Within ML-r2SCAN+rVV10, non-crystalline B28.3P10.5O46.5N14.7 (remark: a learned potential made the glass) is found to have an energy of formation of -2.05 eV atom⁻¹.

non-crystalline Al-Ta-La-O (cation ratio Al:Ta:La = 83:10:7) was studied in ML-r2SCAN+rVV10 (remark: a learned potential made the glass), where its energy of formation equals -3.26 eV atom⁻¹.